Machine-learning estimates, not calculations

alpha-quartz SiO2 in P3221, Cu at a site normally held by Si and S substituting for O side by side by ML-estimated HSE06 -> binding energy associated with Cu_Si(-1) + S_O(0) → Cu_Si–S_O(-1) 3.71 eV